Machine-learning estimates, not calculations

According to estimated HSE06, a lutetium atom occupying a hafnium lattice site paired with an interstitial carbon atom (Lu_Hf–C_i) in baddeleyite-type HfO2 (remark: shallow levels aren't counted) has a (3−/4−) thermodynamic transition level above the valence band edge of 5.55 eV.
According to ML-predicted HSE06, a silicon atom occupying an oxygen lattice site paired with a strontium atom occupying a zirconium lattice site (Si_O–Sr_Zr) in monoclinic ZrO2 (No. 14) (remark: shallow levels aren't counted) has a (3−/4−) thermodynamic transition level above the valence band edge of 4.09 eV.